Values estimated by a neural network for known or invented materials (not calculations)

| Crystal | Space group | Functional | Remark | Result |
|---|---|---|---|---|
| orthorhombic ZnSiN$_2$ (010) with a face-centered cubic Ag (100) overlayer | - | ML-r2SCAN+rVV10 with HSE06 band edges | this method failed a lab check | electron injection barrier 2.4 eV |
| InAsP (P content 81.25%)/AlGaSb (Al content 56.25%) interface, coherently strained to (001)-oriented InP | - | ML-HSE06 + SOC | this method failed a lab check | ΔE$_v$ (InAs$_{0.1875}$P$_{0.8125}$ relative to Al$_{0.5625}$Ga$_{0.4375}$Sb) -1.0 eV |
| a-Al$_{0.46}$Si$_{0.28}$Mg$_{0.19}$La$_{0.07}$O$_{1.55}$ | - | ML-r2SCAN | a learned potential made the glass | E$_{form}$ -3.1 eV atom⁻¹ |
| RuTe$_3$ (010) | Pca2$_1$, no. 29 | ML-r2SCAN+rVV10 | - | ionization energy 4.7 eV |